# Predictions of a model fitted to DFT (not calculations)

Q: What does ML-r²SCAN give for GdAu4In [F-43m]?
A: The predicted Eg is 0.00 eV.